Calculated results with some random noise added

Tungsten substituting for hafnium in polar orthorhombic HfO2 was studied in approximate HSE06, where its thermodynamic charge transition level (+1/0) from the valence band equals 3.61 eV.